Si0.8125Ge0.0625Sn0.125/GaAs1−xPx (x = 0.5625) heterojunction on a (110) AlP0.3125Sb0.6875 substrate by ML-HSE06+SOC (remark: this method failed a lab check) => conduction-band offset (GaAs0.4375P0.5625 minus Si0.8125Ge0.0625Sn0.125) 0.1 eV
Be2CdS3 in Cmc21 by ML-HSE06+D3 => heat of formation -1.0 eV atom⁻¹
VZrO4 in I41/a by ML-r2SCAN+U (remark: without LO-TO splitting) => highest optical phonon frequency at Γ 776 cm⁻¹
ScYB4N6 in Cmc21, H interstitial (H_{i}) by ML-r2SCAN with HSE06 band edges (remark: further charges may be stable) => (+/0) defect level above the top of the valence band 2.6 eV
CaMgAl4 in F-43m, (311) surface by ML-r2SCAN meta-GGA => surface formation energy 0.9 J/m²
Sr2Ti2O5 in Pbam by ML-r2SCAN+U (remark: without LO-TO splitting) => highest optical phonon frequency at Γ 736 cm⁻¹
In2Mg4Y(001) slab in P42/mnm by ML-r2SCAN meta-GGA => E_vac − E_F 3.6 eV
AsH4I in P21212 by ML-r2SCAN+rVV10 => predicted energy band gap 3.9 eV
IrTe2/1L-WSe2 contact by ML-r2SCAN+rVV10 => unrelaxed W_sep 0.3 J/m²
Y3PtGa3Sn2 in P-62m, (10-10) surface by an ML model of the study of adsorption in HSE06 (starting from r2SCAN's structures) => ΔE_H* (HSE06) -0.4 eV
amorphous Nb–Y–Sr–O–N (18.3 at.% Nb, 15.9 at.% Y, 5.6 at.% Sr, 30.1 at.% O and 30.1 at.% N) by ML-r2SCAN with HSE06's shift (remark: a learned potential made the glass; this method failed a lab check) => predicted Tauc optical gap 3.2 eV
amorphous B11.4Si9.9Al8.4Ti7O63.4 by ML-r2SCAN+rVV10 (remark: a learned potential made the glass) => elastic modulus 65 GPa
GaAs0.5625Sb0.4375/AlP0.8125Sb0.1875 on GaAs(001) by ML-HSE06+SOC (remark: this method failed a lab check) => valence-band offset (GaAs0.5625Sb0.4375 minus AlP0.8125Sb0.1875) 1.1 eV
amorphous GeSiSe (atomic ratio Ge:Si:Se = 47:30:23) by ML-r2SCAN meta-GGA (remark: a learned potential made the glass) => dielectric constant κ (static) 17
Sr2Mg6Ga2As2Pt3 in R32 by ML-r2SCAN meta-GGA => B_0 68 GPa
F-43m ErAuSn(100) grown on Cmcm DyCl3(001) by ML-r2SCAN+rVV10 (remark: this method failed a lab check) => separation work 0.4 J/m²
Cs3Nb2Cl9 in P63/mmc, (10-10) surface, from the bulk band edges by ML-r2SCAN+rVV10 => ionization energy 4.0 eV
PdNiIn in Cmcm by ML-r2SCAN meta-GGA => B_0 145 GPa
amorphous Co53B43W4 by ML-r2SCAN meta-GGA (remark: a learned potential made the glass) => mass density 8.4 g/cm³
Re in P4132, isolated Si impurity by ML-r2SCAN meta-GGA => impurity solution energy relative to its pure element -0.2 eV
BaHf3Ag2Ge4Se12S in P1 by ML-r2SCAN+rVV10 => m_h* 0.9 mₑ
fcc Pd, isolated Mn impurity by ML-r2SCAN meta-GGA => impurity solution energy relative to its pure element -1.6 eV
Ge/Si0.78125Ge0.21875 on Si0.4375Ge0.5625(001) by ML-HSE06+SOC (remark: this method failed a lab check) => valence-band offset (Ge minus Si0.78125Ge0.21875) 0.7 eV
Sr3In2O6 in I4/mmm, Sr migration by the interstitial mechanism, charge: 2, path: the easiest by ML-r2SCAN on a learned potential's paths => activation barrier for hopping 0.6 eV
amorphous Si33Al31Y25Ta11 oxide by ML-HSE06 hybrid DFT (remark: a learned potential made the glass) => predicted energy gap including band tails 5.4 eV
YIn3/H-terminated diamond(100) contact by ML-r2SCAN with HSE06 band edges (remark: this method failed a lab check) => barrier height Φ_Bn 4.6 eV
Fe6SnGePb2 in R-3m by ML-r2SCAN meta-GGA => ω_p 3.7 eV
Ru in P63/mmc, isolated P impurity by ML-r2SCAN meta-GGA => impurity solution energy relative to its pure element 0.1 eV
TaPt3/AlGaN2(10-10) contact by ML-r2SCAN with HSE06 band edges (remark: this method failed a lab check) => barrier height Φ_Bn 1.8 eV
SnCr2BaS5 in P21/c by ML-r2SCAN meta-GGA (remark: without LO-TO splitting) => highest optical phonon frequency at Γ 377 cm⁻¹
Hg2TlI in I4/mmm by ML-HSE06 hybrid DFT => predicted energy band gap 0.1 eV
Re2WTi(110) slab in Fm-3m by ML-r2SCAN meta-GGA => H adsorption energy (r2SCAN) -1.1 eV